Predictions of a model fitted to DFT for materials that may not exist

At the ML model of a dielectric-dependent hybrid + SOC level, LaGaxSc1−xO3 (x = 0.75)/K0.5Ag0.5Ta0.5Nb0.5O3 (substrate: La0.5Y0.5ScO3(001)) (remark: this method failed a lab check) shows a valence band offset (first layer relative to the second layer) of -0.34 eV. According to an ML model of a dielectric-dependent hybrid + SOC, SrxPb1−xHfO3 (x = 0.5)/LaGaxSc1−xO3 (x = 0.25) (substrate: LaGa0.25Sc0.75O3(001)) (remark: this method failed a lab check) has a valence band offset (first layer relative to the second layer) of 0.77 eV. According to an ML model of a dielectric-dependent hybrid + SOC, LaAlxSc1−xO3 (x = 0.75)/KTaO3 (substrate: SrTiO3(001)) (remark: this method failed a lab check) has a valence band offset (first layer relative to the second layer) of 0.19 eV. At the ML model of a dielectric-dependent hybrid + SOC level, β-(LuxGa1−x)2Te3 (x = 0.125)/β-(InxGa1−x)2O3 (x = 0.125) (substrate: β-Al0.25Ga1.75O3(−201)) (remark: this method failed a lab check) shows a valence band offset (first layer relative to the second layer) of 0.70 eV. At the ML model of a dielectric-dependent hybrid + SOC level, Ba0.5Pb0.5Hf0.5Sn0.5O3/SrSnO3 (substrate: Ba0.5Ca0.5HfO3(001)) (remark: this method failed a lab check) shows a valence band offset (first layer relative to the second layer) of 0.78 eV. According to an ML model of a dielectric-dependent hybrid + SOC, PbHfO3/SrHfO3 (substrate: BaTiO3(001)) (remark: this method failed a lab check) has a valence band offset (first layer relative to the second layer) of 1.21 eV. According to an ML model of a dielectric-dependent hybrid + SOC, BaxCa1−xTiO3 (x = 0.5)/NaNbO3 (substrate: SrTiO3(001)) (remark: this method failed a lab check) has a valence band offset (first layer relative to the second layer) of 0.35 eV. According to an ML model of a dielectric-dependent hybrid + SOC, PbTiO3/AgNbO3 (substrate: NdGaO3(001)) (remark: this method failed a lab check) has a valence band offset (first layer relative to the second layer) of 0.24 eV. At the ML model of a dielectric-dependent hybrid + SOC level, SrZrO3/Ba0.5Pb0.5Zr0.75Hf0.25O3 on SrZr0.5Sn0.5O3(001) (remark: this method failed a lab check) shows a valence band offset (first layer relative to the second layer) of -0.96 eV. At the ML model of a dielectric-dependent hybrid + SOC level, β-Ga2O3/β-Al0.25In0.5Ga1.25O3 (substrate: β-Ga2O3(001)) (remark: this method failed a lab check) shows a valence band offset (first layer relative to the second layer) of -0.19 eV. At the ML model of a dielectric-dependent hybrid + SOC level, La0.5Bi0.5Al0.75Sc0.25O3/KSbO3 (substrate: Ba0.5Pb0.5TiO3(001)) (remark: this method failed a lab check) shows a valence band offset (first layer relative to the second layer) of 0.87 eV. According to an ML model of a dielectric-dependent hybrid + SOC, BaTiO3/BiAlO3 (substrate: LaGaO3(001)) (remark: this method failed a lab check) has a valence band offset (first layer relative to the second layer) of -0.36 eV. At the ML model of a dielectric-dependent hybrid + SOC level, LaScxLu1−xO3 (x = 0.25)/NaTaO3 (substrate: KTaO3(001)) (remark: this method failed a lab check) shows a valence band offset (first layer relative to the second layer) of 0.49 eV. According to an ML model of a dielectric-dependent hybrid + SOC, PbZrxGe1−xO3 (x = 0.25)/PbSnO3 (substrate: SrTiO3(001)) (remark: this method failed a lab check) has a valence band offset (first layer relative to the second layer) of 0.21 eV. According to an ML model of a dielectric-dependent hybrid + SOC, YGaxLu1−xO3 (x = 0.75)/CaSnxGe1−xO3 (x = 0.5) (substrate: SrTiO3(001)) (remark: this method failed a lab check) has a valence band offset (first layer relative to the second layer) of 0.69 eV. At the ML model of a dielectric-dependent hybrid + SOC level, PbTiO3/YxBi1−xScO3 (x = 0.5) (substrate: PbHfO3(001)) (remark: this method failed a lab check) shows a valence band offset (first layer relative to the second layer) of 0.35 eV. According to an ML model of a dielectric-dependent hybrid + SOC, Sr0.5Pb0.5Zr0.5Hf0.5O3/LaAl0.5Y0.5O3 on CaTiO3(001) (remark: this method failed a lab check) has a valence band offset (first layer relative to the second layer) of 0.99 eV. According to an ML model of a dielectric-dependent hybrid + SOC, YGaO3/LaAlxSc1−xO3 (x = 0.25) (substrate: SrTiO3(001)) (remark: this method failed a lab check) has a valence band offset (first layer relative to the second layer) of -0.18 eV. At the ML model of a dielectric-dependent hybrid + SOC level, Sr0.5Ca0.5HfO3/Ba0.5Ca0.5HfO3 on BaZr0.75Hf0.25O3(001) (remark: this method failed a lab check) shows a valence band offset (first layer relative to the second layer) of 0.01 eV. According to an ML model of a dielectric-dependent hybrid + SOC, β-Al0.75In0.5Ga0.75O3/β-AlInxGa1−xO3 (x = 0.5) (substrate: β-Al0.5In0.25Ga1.25O3(010)) (remark: this method failed a lab check) has a valence band offset (first layer relative to the second layer) of 0.09 eV. According to an ML model of a dielectric-dependent hybrid + SOC, β-(AlxGa1−x)2O3 (x = 0.25)/β-Al1.25In0.5Ga0.25O3 (substrate: β-In0.25Ga1.75O3(−201)) (remark: this method failed a lab check) has a valence band offset (first layer relative to the second layer) of 0.01 eV. At the ML model of a dielectric-dependent hybrid + SOC level, KTaxSb1−xO3 (x = 0.25)/AgTaxNb1−xO3 (x = 0.25) (substrate: BaTiO3(001)) (remark: this method failed a lab check) shows a valence band offset (first layer relative to the second layer) of -1.17 eV. At the ML model of a dielectric-dependent hybrid + SOC level, β-AlxIn1−xGaO3 (x = 0.5)/β-(AlxIn1−x)2O3 (x = 0.75) (substrate: β-AlIn0.25Ga0.75O3(001)) (remark: this method failed a lab check) shows a valence band offset (first layer relative to the second layer) of 0.50 eV. According to an ML model of a dielectric-dependent hybrid + SOC, β-(InxY1−x)2O3 (x = 0.125)/β-(AlxGa1−x)2O3 (x = 0.375) (substrate: β-Ga2O3(010)) (remark: this method failed a lab check) has a valence band offset (first layer relative to the second layer) of -0.01 eV.